Machine-learning estimates, not calculations

- Pm-3m SrTiO3(110) on Pnma LaFeO3(100): estimated r2SCAN+rVV10 work of separation 2.91 J/m²
- P21/m Ir4Si5(001) on Fm-3m Ni(111): estimated r2SCAN+rVV10 work of separation 3.94 J/m²
- I4/mmm Mn2Au(103) on P21/c LaVO4(010): estimated r2SCAN+rVV10 (remark: this method failed a lab check: work of separation) work of separation 1.24 J/m²
- P63/mmc Ti2AlN(0001) on I222 Ag2BaSnS4(100): estimated r2SCAN+rVV10 (remark: this method failed a lab check: work of separation) work of separation 2.93 J/m²
- Pm-3n Mo3Ga(100) on I4/mmm TiGa3(001): estimated r2SCAN+rVV10 work of separation 4.01 J/m²
- P21/m TaSe3(10-2) on P4/mmm FePt(101): estimated r2SCAN+rVV10 work of separation 1.5 J/m²
- Cmcm Hf3AlN(001) on Pa-3 CuS2(110): estimated r2SCAN+rVV10 work of separation 4.35 J/m²
- I4/mmm Pa(110) on Pnma IrSi(010): estimated r2SCAN+rVV10 work of separation 4.87 J/m²
- Fm-3m Au(110) on P63/mmc Ta4AlC3(0001): estimated r2SCAN+rVV10 work of separation 3.71 J/m²
- Pm-3m PdCu3(110) on R-3m RbYS2(10-14): estimated r2SCAN+rVV10 (remark: this method failed a lab check: work of separation) work of separation 1.08 J/m²
- Ccce AuSn4(110) on Fm-3m TiN(100): estimated r2SCAN+rVV10 work of separation 0.94 J/m²
- Pm-3m ScPt3(100) on Pm-3m MgPd(110): estimated r2SCAN+rVV10 work of separation 3.25 J/m²
- P63/mmc Cr2AlC(10-10) on C2/m TiO(20-1): estimated r2SCAN+rVV10 work of separation 1.74 J/m²
- P42/nmc ZrO2(101) on I41/amd YPO4(100): estimated r2SCAN+rVV10 work of separation 1.54 J/m²
- P-6m2 ZrTe(11-20) on F-43m ZnS(111)B: estimated r2SCAN+rVV10 (remark: this method failed a lab check: work of separation) work of separation 1.35 J/m²
- Cmcm BaPd(111) on Cmcm Ta3N5(001): estimated r2SCAN+rVV10 (remark: this method failed a lab check: work of separation) work of separation 2.03 J/m²
- Pmmn Cu3Sn(100) on I4/mmm Ba2ZnN2(110): estimated r2SCAN+rVV10 (remark: this method failed a lab check: work of separation) work of separation 1.04 J/m²
- F-43m LiZnP(110) on I41/a BaMoO4(001): estimated r2SCAN+rVV10 work of separation 0.79 J/m²
- P-3m1 Ti2O(10-10) on P63/mcm Zr5Si3(10-11): estimated r2SCAN+rVV10 work of separation 3.96 J/m²
- F-43m AlP(100) on Fm-3m Li2Te(111): estimated r2SCAN+rVV10 work of separation 0.91 J/m²
- Fd-3m LaRh2(111) on Cmcm CaAg(010): estimated r2SCAN+rVV10 work of separation 1.86 J/m²
- Pmmn Cu3Sn(001) on Fm-3m Al(100): estimated r2SCAN+rVV10 work of separation 1.86 J/m²
- R3m NiS(11-20) on Pm-3m Sc3InN(111): estimated r2SCAN+rVV10 work of separation 3.58 J/m²
- Pm-3m BaMoO3(110) on P4mm BaTiO3(100): estimated r2SCAN+rVV10 (remark: this method failed a lab check: work of separation) work of separation 1.61 J/m²
- Im-3m Li(100) on Pm-3n Mo3Ge(111): estimated r2SCAN+rVV10 work of separation 2.27 J/m²
- R-3m PdCoO2(0001) on P6/mmm YSi2(10-10): estimated r2SCAN+rVV10 work of separation 4.6 J/m²
- Fm-3m K2O(110) on Fm-3m Mg2Si(110): estimated r2SCAN+rVV10 work of separation 1.45 J/m²
- P-3m1 La2O2Se(01-11) on I41/amd BaCu2O2(001): estimated r2SCAN+rVV10 work of separation 1.15 J/m²
- P63/mmc Hf2S(10-12) on P63/mcm Hf5Ge3(10-10): estimated r2SCAN+rVV10 work of separation 3.52 J/m²
- Be(0001) on Ti-ended Ti2SnC(0001) (211 MAX structure): estimated r2SCAN+rVV10 (remark: this method has passed no lab check, and failed one on pairs that react) work of separation 4.22 J/m²
- Fm-3m Li2S(111) on R-3m CuInO2(01-12): estimated r2SCAN+rVV10 work of separation 0.9 J/m²
- R-3m Bi(0001) on Cmcm CaTi2O4(001): estimated r2SCAN+rVV10 work of separation 0.91 J/m²